A fitted model's guesses for known or invented materials

The Li_Zn defect in rhombohedral zinc tin trioxide [R3c] was studied in ML-r²SCAN with HSE06 band edges (remark: further charges may be stable), where its transition level above valence band (0/-1) equals 0.8 eV.